Estimates, from a fitted model

ML-estimated band gap [electronvolts]:
Pb0.6Ti0.4WO4 is 3.1
Sn3.76Ir0.24P2.65 is 0.66
orthorhombic PdCSN0.4Cl0.6 [Pnnm] is 2.5
Cl19Cu2K6Sb3 is 1.6
Sb0.01Bi1.99O3 is 2.8
BInTe4Tl2 is 0.9
orthorhombic Fe2GeSe4 [Pnma] is 0.57
Nb0.06V0.94S2 is 0.63
K2S0.85Te0.15 is 2.1
CuSb0.2Sc0.8S2 is 1.6
TlNb0.6V0.4S3 is 1.0
Li0.01Ag0.99GaS2 is 2.7
SrMg1.8Zn0.2N2 is 2.7
AuSbTi is 0.57
Br3CdK is 4.1
Br2O2Sr2Zn is 3.6
Cr2MgTe4 is 0.71
Pb0.99Bi0.01S is 0.40
Ir0.8Rh1.2O3 is 1.6
monoclinic HgLi2O12V4 [P2_1/c] is 2.5
NaAl5Ag2Se9 is 2.7
O3PtSr is 1.8
Al3S6Tm is 3.0
Rb2SnBr5.57I0.43 is 2.4
CdSi is 0.70
Li3SBr is 4.9
Al2Te6GeSi is 1.2
CaGe0.75Sn0.25O3 is 4.7
Ca2H2O9Rh4 is 1.8
AsGaSe4 is 1.9
O2SeY2 is 3.7
CsTe2O1.8N4.2 is 3.1